Neural-network predictions for materials that may not exist

When GaN covered by a-Nd$_{0.6}$Si$_{0.4}$O$_{1.46}$N$_{0.16}$ is calculated with ML-r²SCAN with hybrid band edges (remark: a learned potential made the glass; this method failed a lab check; 4f levels left out), the electron barrier is 2.22 eV.